These calculated values have been blurred a little, so none is exact

Q: What does approximate r2SCAN give for Fe migration by the vacancy mechanism in Sc2O3 (Ia-3) (bixbyite, on Sc's site, paired with a vacancy of Sc, charge -3, unpaired electrons: 5)?
A: The diffusion barrier (in all three dimensions) is 1.99 eV.

Q: What does approximate r2SCAN give for Al_Zn bound to a nearest-neighbour Zn vacancy in the -1 charge state in wurtzite ZnO?
A: The long-range migration barrier (within the (0 0 1) plane) is 1.8 eV.